- a-Al$_{2}$O$_{3}$–Bi$_{3}$Mn interface: ML-DFT-r2SCAN (remark: a learned potential made the glass) rigid work of separation 0.16 J/m2
- a-Al$_{2}$O$_{3}$–crystalline Ru$_{3}$Hf interface: ML-DFT-r2SCAN (remark: a learned potential made the glass) rigid work of separation 2.95 J/m2
- crystalline W3Au on amorphous HfO2: ML-DFT-r2SCAN (remark: a learned potential made the glass) rigid work of separation 2.71 J/m2
- a-HfO$_{2}$–largely disordered Hf$_{3}$Be interface, with 2 O/nm² at the interface: ML-DFT-r2SCAN (remark: a learned potential made the glass) rigid work of separation 3.96 J/m2
- crystalline ZnWC2/a-HfO2 stack: ML-DFT-r2SCAN (remark: a learned potential made the glass) rigid work of separation 1.57 J/m2
- crystalline Nb3Tc on amorphous Al2O3 with 4.5 O/nm² between them: ML-DFT-r2SCAN (remark: a learned potential made the glass) rigid work of separation 2.33 J/m2
- Co3Cd on amorphous HfO2 with 4.5 O/nm² between them: ML-DFT-r2SCAN (remark: a learned potential made the glass) rigid work of separation 2.35 J/m2
- a-ZrO$_{2}$–Zr$_{3}$Ir interface: ML-DFT-r2SCAN (remark: a learned potential made the glass) rigid work of separation 3.95 J/m2
- Bi3La on amorphous Al2O3: ML-DFT-r2SCAN (remark: a learned potential made the glass) rigid work of separation 1.14 J/m2
- a-Al$_{2}$O$_{3}$–crystalline TiW interface: ML-DFT-r2SCAN (remark: a learned potential made the glass) rigid work of separation 3.61 J/m2
- a-ZrO$_{2}$–MgPt interface: ML-DFT-r2SCAN (remark: a learned potential made the glass) rigid work of separation 2.23 J/m2
- a-Al$_{2}$O$_{3}$–crystalline HfRe interface, with 7 O/nm² at the interface: ML-DFT-r2SCAN (remark: a learned potential made the glass) rigid work of separation 3.29 J/m2
- a-HfO$_{2}$–crystalline NbCaC$_{2}$ interface, with 2 O/nm² at the interface: ML-DFT-r2SCAN (remark: a learned potential made the glass) rigid work of separation 3.34 J/m2
- a-Al$_{2}$O$_{3}$–largely disordered Lu interface: ML-DFT-r2SCAN (remark: a learned potential made the glass) rigid work of separation 4.92 J/m2
- a-HfSiO$_{4}$–crystalline TaTiC$_{2}$ interface: ML-DFT-r2SCAN (remark: a learned potential made the glass) rigid work of separation 1.09 J/m2
- a-ZrO$_{2}$–PbTi interface: ML-DFT-r2SCAN (remark: a learned potential made the glass) rigid work of separation 1.44 J/m2
- Zr3Ti on amorphous HfSiO4: ML-DFT-r2SCAN (remark: a learned potential made the glass) rigid work of separation 3.04 J/m2
- a-ZrO$_{2}$–In$_{3}$Ti interface: ML-DFT-r2SCAN (remark: a learned potential made the glass) rigid work of separation 1.11 J/m2
- NiSb on amorphous Al2O3 with 2 O/nm² between them: ML-DFT-r2SCAN (remark: a learned potential made the glass) rigid work of separation 0.97 J/m2
- a-Al$_{2}$O$_{3}$–MnW interface: ML-DFT-r2SCAN (remark: a learned potential made the glass) rigid work of separation 2.53 J/m2
- a-ZrO$_{2}$–HfTl interface: ML-DFT-r2SCAN (remark: a learned potential made the glass) rigid work of separation 2.02 J/m2
- a-ZrO$_{2}$–Mo$_{3}$Ga interface, with 2 O/nm² at the interface: ML-DFT-r2SCAN (remark: a learned potential made the glass) rigid work of separation 2.63 J/m2
- a-HfO$_{2}$–largely disordered LaMo interface: ML-DFT-r2SCAN (remark: a learned potential made the glass) rigid work of separation 3.43 J/m2
- crystalline Pt3Al on amorphous SiO2: ML-DFT-r2SCAN (remark: a learned potential made the glass) rigid work of separation 0.65 J/m2